{"compound": "a-Ti20.5La15.4O64.1", "method": "ML-r²SCAN with HSE06's shift", "remark": "a learned potential made the glass; this method failed a lab check", "estimated Tauc gap [eV]": 4.4}
{"compound": "Sc2Ge2O7", "space_group": "Fd-3m", "system": "temperature: 300", "method": "ML-r²SCAN", "mean κ_lat at 300 K with no phonon–isotope scattering (r2SCAN phonon BTE) [W/mK]": 5}
{"compound": "amorphous gallium-arsenic-selenium (5 at.% Ga, 12 at.% As and 83 at.% Se)", "method": "an ML model of a learned potential", "ρ_mass [g cm⁻³]": 4.2}
{"compound": "ZnCaBa2Po4O14", "space_group": "#40", "system": "one polonium and one zinc atom with their lattice sites swapped, charge: 0", "method": "ML-r²SCAN", "formation energy of a pair of neighbouring anti-site defects [eV]": 1.2}
{"compound": "UCd2O5", "space_group": "#15", "method": "ML-optB86b-vdW", "estimated band gap [eV]": 1.8}
{"compound": "PbTb6Se4", "space_group": "#63", "system": "neutral missing selenium atom, Se-rich conditions", "method": "ML-r²SCAN+rVV10", "defect formation energy [eV]": 4.6}
{"compound": "a-Zn19.4Sn13.2In5.4Ga3.3O58.8", "method": "ML-r²SCAN+rVV10", "remark": "a learned potential made the glass", "elastic modulus [GPa]": 111}
{"compound": "InAgO2", "space_group": "#166", "system": "hydrogen interstitial defect", "method": "ML-DD-RSH-CAM", "remark": "further charges may be stable", "ε(+1/0) − Ev [eV]": 2.3}
{"compound": "InAg23S8Br8", "space_group": "#5", "system": "(100) facet", "method": "ML-r²SCAN", "E_surf [J m⁻²]": 0.2}
{"compound": "amorphous germanium-silicon-antimony-tellurium-selenium (45 at.% Ge, 12 at.% Si, 9 at.% Sb, 7 at.% Te and 27 at.% Se)", "method": "ML-HSE06", "remark": "a learned potential made the glass", "estimated band gap excluding tail states [eV]": 1.5}
{"compound": "GaZn2Ni5", "space_group": "#139", "method": "ML-r²SCAN, quasi-harmonic to first order", "αV/3 at 300 K (r2SCAN) [ppm/K]": 13}
{"compound": "HfB2 (10-11)/Ba3In2O6 (001)", "method": "ML-r²SCAN+rVV10 with HSE06 band edges", "remark": "this method failed a lab check", "n-type Schottky barrier [eV]": -0.3}
{"compound": "ReMoCrS6", "space_group": "#176", "system": "temperature: 300", "method": "ML-r²SCAN+rVV10", "mean κ_lat at 300 K with no phonon–isotope scattering (r2SCAN phonon BTE) [W/mK]": 42}
{"compound": "KNa4Be2P3", "space_group": "Pmn21", "system": "neutral P vacancy, P-rich", "method": "ML-r²SCAN+rVV10", "defect formation energy [eV]": 3.9}
{"compound": "Hf", "space_group": "#194", "system": "single barium impurity atom", "method": "ML-r²SCAN", "ΔH_sol (elemental solute reference) [eV]": 3.1}
{"compound": "ZnCu2GeSe4", "space_group": "#121", "system": "lithium atom occupying a zinc lattice site", "method": "ML-HSE06", "remark": "further charges may be stable", "ε(0/-1) − Ev [eV]": 0.1}
{"compound": "K3NSeO3", "space_group": "#161", "system": "missing potassium atom", "method": "ML-r²SCAN with HSE06 band edges", "remark": "further charges may be stable", "ε(0/-1) − Ev [eV]": 1.8}
{"compound": "Mn2Rh4B3", "space_group": "Pmma", "system": "(211) surface", "method": "ML-r²SCAN", "E_surf [J m⁻²]": 2.2}
{"compound": "Ba3Ta2B3Au3C6F19", "space_group": "P3121", "system": "(10-12) surface, from the bulk band edges", "method": "ML-r²SCAN+rVV10", "ionisation energy [eV]": 5.4}
{"compound": "R-3c AlF3(10-14) on F-43m BeSe(110), fit 2", "method": "ML-r²SCAN+rVV10 with HSE06 band edges", "VBO (AlF3 relative to BeSe) [eV]": -6.6}
{"compound": "InK3ClO3", "space_group": "#2", "method": "ML-HSE06", "electronic dielectric constant": 2.5}
{"compound": "LaInGe6Pt3", "space_group": "Pmmn", "method": "ML-r²SCAN", "estimated band gap [eV]": 0.0}
{"compound": "Ga6MgCa2", "space_group": "#10", "method": "ML-r²SCAN", "enthalpy of formation [eV/atom]": -0.4}
{"compound": "MnCoAgS3O13", "space_group": "Imma", "method": "ML-r²SCAN+U", "me* [m_e]": 4}